Estimated by a model fitted to DFT

## theta-Al2O3 in C2/m, pair made of a Sr dopant on an Al site and a B dopant on an Al site (SrAl–BAl)
ML-HSE06 results
remark: shallow levels aren't counted
double donor level (2+/1+) above E_v: 0.09 eV

## HfSiO4 in I41/amd, pair made of a Zr dopant on a Si site and a Na dopant on a Si site (ZrSi–NaSi)
ML-predicted HSE06 results
binding energy for Fermi level at the valence band maximum (isolated defects minus complex): 0.06 eV